Estimates from a network trained on simulations for possibly hypothetical materials (not first-principles results)

CdMnCoO4 (#8) | ML-r²SCAN+U | ΔE to next CB (same spin): 0.31 eV
Rb2LiGaFe2F12 (#7) | ML-r²SCAN+U | ΔE to next CB (same spin): 0.01 eV
Rb2Mn2Zn5Cu2PbS12 (#15) | ML-r²SCAN+rVV10 | ΔE to next CB (same spin): 0.04 eV
FrMg6VCl15 (#13) | ML-r²SCAN+U | ΔE to next CB (same spin): 0.04 eV
Ra2CuPoO6 (#139) | ML-r2SCAN | ΔE to next CB (same spin): 1.35 eV
Tl7EuFe6O2(PO4)8 (#2) | ML-r²SCAN+U | ΔE to next CB (same spin): 0.03 eV
Sr3MnTa2O9 (#164) | ML-r²SCAN+U | ΔE to next CB (same spin): 0.21 eV
Sr2InMoO6 (P21/c) | ML-r²SCAN+U | ΔE to next CB (same spin): 0.00 eV
PuHSBr (P3m1) | ML-r²SCAN+rVV10 | ΔE to next CB (same spin): 0.04 eV
MnGe2Se4S2 (#9) | ML-r²SCAN+rVV10 | ΔE to next CB (same spin): 0.05 eV
NaMnSn3Sb2Pd3O18 (#13) | ML-r²SCAN+U | ΔE to next CB (same spin): 0.07 eV
Rb2MnTiS4 (#70) | ML-r²SCAN+rVV10 | ΔE to next CB (same spin): 0.01 eV
Na2MoOF5 (I4mm) | ML-r²SCAN+U+rVV10 | ΔE to next CB (same spin): 0.01 eV
Ca2Cu(AsO4)2 (#2) | ML-r2SCAN | ΔE to next CB (same spin): 2.18 eV
C12H16F6P2O4V2 (#2) | ML-r²SCAN+rVV10 | ΔE to next CB (same spin): 0.04 eV
SbNiO3 (R3) | ML-r²SCAN+U | ΔE to next CB (same spin): 1.66 eV